| Formula | Functional | Remark | εs |
|---|---|---|---|
| amorphous Ge33Se44Te23 | ML-r²SCAN | a learned potential made the glass | 13.0 |